These calculated values have been blurred a little, so none is exact

Ni (space group Fm-3m), Ta_Ni + V_Ni complex, fcc by approximate r2SCAN -> kinetic barrier to long-range diffusion (in all three dimensions) 1.69 eV
α-Al2O3, C_O substitutional defect as a nearest neighbour of Ca at a site normally held by Al by approximate HSE06 -> ε(-1/-2) above the valence band maximum 5.05 eV